However they are worded, all statements below give machine-learned estimates of the named method's results, not calculations or measurements. Some random noise has been added.

According to ML-estimated r2SCAN+rVV10, the relaxed work of separation (cost per unit area of detaching the film, with the impurity on the more favourable face) for an overlayer of Ir(111) on tetragonal zirconia-type HfO2(101) with a sheet density of 1.1e15 S atoms per cm² at the buried interface (remark: this method failed a lab check: a work of adhesion's change between two substrates) equals 0.4 J/m².
Modelling the 1NN complex of a single Nb atom replacing Ge with Sn substituting for Ge in SiGe, ordered as zinc blende (the real alloy is random) with ML-estimated HSE06, one finds that the neutral-pair binding energy (positive when the pair is more stable than its separate neutral parts) is 0.32 eV.
In the ML-estimated r2SCAN description of the As_Si substitutional defect at an interface site in the Yb3Ge5/Si(111) stack (remark: an idealized interface), the interfacial segregation energy (energy at the preferred interface site, taking the semiconductor interior as zero) is -1.0 eV.
Result for an overlayer of Zn(0001) on TaB(111) (CrB structure) with a sheet density of 8.6e14 C atoms per cm² at the buried interface (remark: not checked against measurements), ML-estimated r2SCAN level, relaxed work of separation: about 0.98 J/m².
For the relaxed work of separation (impurity left on the energetically preferred surface) of Sn(100) on MoO2(-101) (tugarinovite structure) with 1/3 ML of C between them (remark: not checked against measurements), ML-estimated r2SCAN yields about 0.03 J/m2.
We consider the nearest-neighbour pair of the Cu interstitial and Ag substituting for Ge in Ge (Fd-3m), for which the ML-estimated HSE06 neutral-pair binding energy (positive when the pair is more stable than its separate neutral parts) is 0.99 eV.
The relaxed work of separation (cost per unit area of detaching the film, with the impurity on the more favourable face) obtained with ML-estimated r2SCAN for Ru(0001) bonded to matlockite-type BiOCl(001) with 0.21 ML of H in between (remark: not checked against measurements) is 0.18 J/m².
The ML-estimated HSE06 value of the defect binding energy (pair and separate parts all uncharged, positive means bound) for the first-neighbour pair formed by one Pd atom in place of a host Si atom and an interstitial Ta atom in SiGe is about 1.6 eV.
What does ML-estimated r2SCAN+rVV10 give for the interfacial work of separation (both surfaces relaxed, impurity retained by the one that binds it more strongly) of the interface between In(101) and rock salt-type SrO(001) containing H at a dose of 9.3e14 cm^-2 (remark: this method failed a lab check: a work of adhesion's change between two substrates)? 0.42 J/m².
